Surrogate-model predictions

ML-estimated r2SCAN+rVV10 run on YPd3(100) (Pm-3m)/BN(0001) (P63/mmc) (remark: this method failed a lab check: work of separation) finished: ideal work of separation = 0.7 J/m²
ML-estimated r2SCAN+rVV10 run on Cmcm ZrSi2(001) on P21/m HfS3(001) (remark: this method failed a lab check: work of separation) finished: ideal work of separation = 0.8 J/m²
ML-estimated r2SCAN+rVV10 run on LaCu2(10-11) (P6/mmm)/Bi2TeO6(010) (Cmce) (remark: this method failed a lab check: work of separation) finished: ideal work of separation = 3.1 J/m²
ML-estimated r2SCAN+rVV10 run on MoSi2(001) (I4/mmm)/TbTe(100) (Fm-3m) finished: ideal work of separation = 1.6 J/m²
ML-estimated r2SCAN+rVV10 run on Sr2Nb5O9(001) (P4/mmm)/ZrSiO4(110) (I41/amd) (remark: this method failed a lab check: work of separation) finished: ideal work of separation = 1.2 J/m²
ML-estimated r2SCAN+rVV10 run on ScAs(100) (Fm-3m)/TiSi2(111) (Fddd) finished: ideal work of separation = 1 J/m²
ML-estimated r2SCAN+rVV10 run on Sm2O2S(0001) (P-3m1)/Si3N4(0001) (P63/m) finished: ideal work of separation = 3.2 J/m²
ML-estimated r2SCAN+rVV10 run on SrY2O4(001) (Pnma)/CuBS2(101) (I-42d) finished: ideal work of separation = 1 J/m²
ML-estimated r2SCAN+rVV10 run on Fm-3m Cu(100) on Fm-3m SnTe(100) (remark: this method failed a lab check: work of separation) finished: ideal work of separation = 1.5 J/m²
ML-estimated r2SCAN+rVV10 run on Pd7Se2(001) (P21/c)/RbLaO2(10-14) (R-3m) (remark: this method failed a lab check: work of separation) finished: ideal work of separation = 1.1 J/m²
ML-estimated r2SCAN+rVV10 run on Pm-3m LaPd3(110) on P-3m1 Zr5Te6(11-20) finished: ideal work of separation = 2.4 J/m²
ML-estimated r2SCAN+rVV10 run on TaN(10-10) (P-6m2)/PaAs(100) (Fm-3m) finished: ideal work of separation = 2 J/m²